Estimates, from a fitted model

compound | ML-estimated energy gap [electron-volts]
Tl2SnPr2S6, 1.9
TlSBr, 2.2
Sb1.4B0.6Te3, 0.55
Zn4Br6O (P6_3mc), 4.5
COS0.95Te0.05, 5.0
BaHoCuS3, 2.4
Al0.52Ga0.48P (F-43m), 2.4
P4H6C9O9F12, 5.9
Ga16As13P3, 1.7
Tl2Sn0.96Pd0.04I6, 1.5
InCuHgTe3, 0.66
K3Sm0.98Pr0.02As2S8, 2.2
ReHO4 (I4_1/amd), 4.0
Bi2S1.49Te1.51, 0.23
Na6AsSe4.75S0.25Br (F-43m), 2.1
Ga4Pr2Ca3O12, 4.6